ML estimates for possibly hypothetical materials (not calculations):

[ML-r2SCAN+rVV10 with HSE06 band edges] PdSe₂ monolayer/NiSi₂ (111) interface (remark: this method failed a lab check): barrier height ΦBn = 0.98 eV
[ML-HSE06 with spin–orbit coupling] InP/Al₀.₂₅Ga₀.₇₅As₀.₈₁₂₅P₀.₁₈₇₅ interface, pseudomorphic on AlAs(001) (remark: this method failed a lab check): CBM of Al₀.₂₅Ga₀.₇₅As₀.₈₁₂₅P₀.₁₈₇₅ relative to InP = 0.41 eV
[ML-DFT-PBEsol] cubic MnPd₃ (space group Pm-3m): ρ(300 K) = 11.6 μΩ·cm
[ML-r2SCAN+rVV10] CdGaSbTe (space group R3m), at 300 K: lattice thermal conductivity κl in the absence of isotopic disorder = 7.0 W/mK
[ML-r2SCAN+rVV10] a-Zr₀.₈₂Ta₀.₁Sr₀.₀₈O₁.₉₇ (remark: a learned potential made the glass): elastic modulus = 126 GPa
[ML-r2SCAN+rVV10 with HSE06 band edges] ThCu₂P₂ (0001) [P-3m1] contacted by NbSe₂ (0001) [P6₃/mmc] (remark: this method failed a lab check): barrier height ΦBn = 0.27 eV
[ML-r2SCAN+rVV10] Fe2Al2Si3 (space group Pc): estimated VBM–CBM gap = 0.00 eV
[ML-r2SCAN+rVV10] monoclinic Ge₂Mo₂SeNO₁₄ (space group P2₁/c): bulk modulus K = 37.6 GPa
[ML-DFT-r2SCAN] hexagonal YPt₂In₃ (space group P6/mmm): ΔHf = -0.68 eV per atom
[ML-DFT-r2SCAN] hexagonal Ag (space group P6₃/mmc), silicon dissolved at low concentration: solution energy relative to the elemental solute = 0.79 eV
[ML-DFT-r2SCAN] crystalline W3TaC4 on amorphous Al2O3 (remark: a learned potential made the glass; this method failed a lab check): effective workfunction Φ_eff = 4.03 eV
[ML-r2SCAN+rVV10] Sn (100) on ZrO₂ (100) (polar orthorhombic hafnia type) (remark: this method failed a lab check): work of separation = 0.52 J m⁻²